Machine-learning estimates, not calculations

compound & method & remark & W$_{sep}$ [J/m^2] \\
\hline
Pnma PdSi(011) on Fm-3m Ir(111) & surrogate r²SCAN+rVV10 & - & 3.76 \\
ThS$_{2}$(001) covered by Y$_{3}$TaO$_{7}$(110) & surrogate r²SCAN+rVV10 & - & 1.6 \\
SiO$_{2}$(101) [I$\bar{4}$2d] covered by Hf$_{3}$Al$_{3}$C$_{5}$(0001) & surrogate r²SCAN+rVV10 & this method failed a lab check: work of separation & 2.69 \\
Li$_{2}$Se(111) covered by CoPt(101) & surrogate r²SCAN+rVV10 & this method failed a lab check: work of separation & 0.82 \\
K$_{2}$Te(110) covered by TaNi$_{3}$(010) & surrogate r²SCAN+rVV10 & this method failed a lab check: work of separation & 1.17 \\
Os(10$\bar{1}$1) covered by TiRu(110) & surrogate r²SCAN+rVV10 & - & 5.74 \\
P63/mmc Ru(0001) on Pnma BaCu2S2(001) & surrogate r²SCAN+rVV10 & this method failed a lab check: work of separation & 2.69 \\
tetragonal BaTiO$_{3}$(110) covered by Ba$_{3}$V$_{2}$O$_{8}$(01$\bar{1}$2) & surrogate r²SCAN+rVV10 & - & 1.12 \\
HfH$_{2}$(112) covered by TaNi$_{3}$(100) & surrogate r²SCAN+rVV10 & - & 3.61 \\
Ca$_{2}$Al$_{2}$O$_{5}$(010) covered by TaON(100) & surrogate r²SCAN+rVV10 & - & 1.9 \\
Cu$_{3}$Au(111) covered by Pd$_{13}$Te$_{3}$(111) & surrogate r²SCAN+rVV10 & - & 2.79 \\
R-3c AlF3(11-20) on F-43m AlAs(110) & surrogate r²SCAN+rVV10 & - & 0.79 \\
Pm-3m MgAu(110) on P21/m ZrTe3(10-1) & surrogate r²SCAN+rVV10 & - & 1.1 \\
LaRh$_{2}$(111) covered by Hf$_{2}$Ge(112) & surrogate r²SCAN+rVV10 & - & 3.89 \\
Zr$_{3}$AlN(001) covered by LiPb(01$\bar{1}$2) & surrogate r²SCAN+rVV10 & - & 1.79 \\
film of Hf(0001) on aluminium diboride-type MgB$_{2}$(10$\bar{1}$1) & surrogate r²SCAN+rVV10 & this method has passed no lab check, and failed one on pairs that react & 4.09 \\
Cu$_{2}$CdSnTe$_{4}$(001) covered by CuTe(001) & surrogate r²SCAN+rVV10 & this method failed a lab check: work of separation & 0.27 \\
ZrH$_{2}$(101) covered by Al(100) & surrogate r²SCAN+rVV10 & - & 2.12 \\
HfB$_{12}$(100) covered by ZrH$_{2}$(112) & surrogate r²SCAN+rVV10 & - & 3.37 \\
Sc$_{5}$Si$_{3}$(0001) covered by Ta$_{2}$AlC(0001) & surrogate r²SCAN+rVV10 & - & 4.21 \\
ScAuSn(110) covered by ScPd$_{3}$(110) & surrogate r²SCAN+rVV10 & this method failed a lab check: work of separation & 3.11 \\
TaN(10$\bar{1}$0) [P$\bar{6}$2m] covered by LiPb(11$\bar{2}$0) & surrogate r²SCAN+rVV10 & - & 2.51 \\
InS(100) covered by Sn(110) & surrogate r²SCAN+rVV10 & this method failed a lab check: work of separation & 0.5 \\
Zr$_{2}$InN(0001) covered by IrGe$_{4}$(0001) & surrogate r²SCAN+rVV10 & - & 3.85 \\